Calculated results with some random noise added

hafnium oxide (HfO2) (Pca21), substitutional La on the Hf site complexed with a H interstitial (La_Hf–H_i) / approximate hybrid DFT (HSE06) / pair binding energy (> 0 is attractive) for (La_Hf–H_i)^-2 formed from La_Hf^-1 + H_i^-1: 0.49 eV
zinc-blende SiGe (F-43m), germanium divacancy (VGe–VGe), atomically ordered alloy / approximate hybrid DFT (HSE06) (remark: v_Ge–v_Ge(-1) can rearrange into a lower defect; v_Ge(0) can rearrange into a lower defect; v_Ge(-1) can rearrange into a lower defect) / pair binding energy (> 0 is attractive) for (Va_Ge–Va_Ge)^-1 formed from Va_Ge^-1 + Va_Ge^0: 1.64 eV
alpha-Al2O3, substitutional Ti on the Al site complexed with substitutional Zr on the Al site (TiAl–ZrAl) / approximate hybrid DFT (HSE06) / pair binding energy (> 0 is attractive) for (Ti_Al–Zr_Al)^-2 formed from Ti_Al^-1 + Zr_Al^-1: 0.89 eV